Y2Cu(SeO4)2(TeO3)2 [P-1]; ML-HSE06; reflectance in the transparent region below the gap 0.089
P1 Se4 V1 [C2/m]; ML-HSE06; reflectance in the transparent region below the gap 0.252
O2 Sc2 Te1 [Pban]; ML-HSE06; reflectance in the transparent region below the gap 0.210
Ba3Cd3(TeO6)(PO4)2 [P321]; ML-HSE06; reflectance in the transparent region below the gap 0.077
CaBi2SnO6 [R3]; ML-HSE06; reflectance in the transparent region below the gap 0.138
Hg1 In2 Te4 [I-4]; ML-HSE06; reflectance in the transparent region below the gap 0.254
B2 F8 Ni1 [C2/m]; ML-HSE06; reflectance in the transparent region below the gap 0.0277
Sr4Y12MgZnO24 [P21/c]; ML-r2SCAN; reflectance in the transparent region below the gap 0.102
NbO2F (niobium dioxyfluoride) [P-1]; ML-HSE06; reflectance in the transparent region below the gap 0.108
Ba2 Ni1 O6 Te1 [I4/mmm]; ML-r²SCAN and HSE06; reflectance in the transparent region below the gap 0.115
Ag1 Ba2 Ga1 O4 [P4/mmm]; ML-r2SCAN; reflectance in the transparent region below the gap 0.126
C13H16I2N4O [P-1]; ML-r²SCAN and r²SCAN+rVV10; reflectance in the transparent region below the gap 0.093
O56 Ti7 V17 [P-1]; ML-HSE06; reflectance in the transparent region below the gap 0.128
Al6 Br3 Lu5 O15 [P21/m]; ML-HSE06; reflectance in the transparent region below the gap 0.085
Cl1 F6 Ir1 [P-1]; ML-HSE06; reflectance in the transparent region below the gap 0.0672
Be2HfF8 [I41/acd]; ML-HSE06; reflectance in the transparent region below the gap 0.0302
Cu3NbTe2Se2 [Cmm2]; ML-r²SCAN and r²SCAN+rVV10; reflectance in the transparent region below the gap 0.232
Rb2ZnI4 (rubidium tetraiodozincate) [P21/c]; ML-HSE06; reflectance in the transparent region below the gap 0.081
Ge1 Mn2 O7 Pd1 [P-1]; ML-HSE06; reflectance in the transparent region below the gap 0.183
Tm2Hf2O7 (thulium hafnate) [Fd-3m]; ML-r2SCAN; reflectance in the transparent region below the gap 0.121
BaNiF4 (barium nickel fluoride) [Cmc21]; ML-r²SCAN+U and HSE06; reflectance in the transparent region below the gap 0.0464
Ba4 O19 Sb3 Ta3 [C2/m]; ML-HSE06; reflectance in the transparent region below the gap 0.103
Na1 O12 Ru2 V3 [P1]; ML-r²SCAN+U and HSE06; reflectance in the transparent region below the gap 0.176
Mg4 O9 V2 [P-3c1]; ML-r²SCAN+U and HSE06; reflectance in the transparent region below the gap 0.118